Machine-learning estimates for known or invented materials:

Crystal  Theory  Remark  Energy of formation from the elements [eV per atom]
amorphous La71Zr23Fe6 oxide  ML-r2SCAN+rVV10  a learned potential made the glass  -3.64
amorphous Se19Sb31Hf50  ML-r2SCAN+rVV10  a learned potential made the glass  -0.62
amorphous Hf0.67Mg0.33O1.43N0.16  ML-r2SCAN+rVV10  a learned potential made the glass  -3.31
amorphous HfO2–B2O3–ZrO2–TiO2 (64.3 mol% HfO2, 17 mol% B2O3, 15.2 mol% ZrO2, 3.5 mol% TiO2)  ML-r2SCAN+rVV10  a learned potential made the glass  -3.39
Fe80Ba15Cu5 glass (at.%)  ML-r2SCAN  a learned potential made the glass  0.21
amorphous Hf43Ni36Y21 oxide  ML-r2SCAN+rVV10  a learned potential made the glass  -3.24
amorphous Si0.51Al0.44Zr0.05O0.91N0.58  ML-r2SCAN+rVV10  a learned potential made the glass  -2.30
amorphous Sn32Cu28Te40 (at.%)  ML-r2SCAN+rVV10  a learned potential made the glass  -0.03
amorphous SiO2–GeO2–Y2O3 (60.7 mol% SiO2, 27 mol% GeO2, 12.4 mol% Y2O3)  ML-r2SCAN+rVV10  a learned potential made the glass  -2.83
amorphous Al14Ge4Sb40Te42 (at.%)  ML-r2SCAN+rVV10  a learned potential made the glass  -0.09
amorphous Nb9B8C83 (at.%)  ML-r2SCAN  a learned potential made the glass  0.28
amorphous As13S57P30  ML-r2SCAN+rVV10  a learned potential made the glass  -0.09
amorphous HfO2–TiO2 (96 mol% HfO2, 4 mol% TiO2)  ML-r2SCAN+rVV10  a learned potential made the glass  -3.72
amorphous Si0.62Mg0.17Ba0.11Al0.1O0.72N0.64  ML-r2SCAN+rVV10  a learned potential made the glass  -2.13
amorphous SnO2–La2O3 (84.4 mol% SnO2, 15.6 mol% La2O3)  ML-r2SCAN+rVV10  a learned potential made the glass  -2.26
amorphous In19As4Se77 (at.%)  ML-r2SCAN+rVV10  a learned potential made the glass  -0.22
amorphous ZnO–Ga2O3–In2O3 (63 mol% ZnO, 21.9 mol% Ga2O3, 15.1 mol% In2O3)  ML-r2SCAN+rVV10  a learned potential made the glass  -1.75
amorphous SiO2–MgO–Ta2O5 (61.1 mol% SiO2, 35.2 mol% MgO, 3.6 mol% Ta2O5)  ML-r2SCAN+rVV10  a learned potential made the glass  -2.98
amorphous In9Ge22Se69 (at.%)  ML-r2SCAN+rVV10  a learned potential made the glass  -0.24
amorphous Hf0.82La0.18O0.9N0.68  ML-r2SCAN+rVV10  a learned potential made the glass  -2.85
amorphous Hf0.49Si0.37Sr0.14O0.74N0.74  ML-r2SCAN+rVV10  a learned potential made the glass  -2.39
amorphous La64Nb19Ta17 oxide  ML-r2SCAN+rVV10  a learned potential made the glass  -3.50
amorphous B2O3–SiO2–Ga2O3 (60.8 mol% B2O3, 33.3 mol% SiO2, 5.8 mol% Ga2O3)  ML-r2SCAN+rVV10  a learned potential made the glass  -2.59
amorphous Si0.71Mg0.29O0.89N0.55  ML-r2SCAN+rVV10  a learned potential made the glass  -2.21
amorphous B70N30  ML-r2SCAN  a learned potential made the glass  -0.53
amorphous Si0.6B0.24Al0.16O0.79N0.67  ML-r2SCAN+rVV10  a learned potential made the glass  -1.96
amorphous C36Hf24N40 at 3.157 g/cm³  ML-r2SCAN+rVV10  a learned potential made the glass  -0.58
amorphous As36Ge29Se35  ML-r2SCAN+rVV10  a learned potential made the glass  -0.04
amorphous Hf0.51Al0.49O0.7N0.7  ML-r2SCAN+rVV10  a learned potential made the glass  -2.46
amorphous Si81C19 (density 2.503 g/cm³)  ML-r2SCAN+rVV10  a learned potential made the glass  0.26
Fe89B11 glass (at.%)  ML-r2SCAN  a learned potential made the glass  0.08
amorphous Si67Zn33 oxynitride with 73% N  ML-r2SCAN+rVV10  a learned potential made the glass  -1.31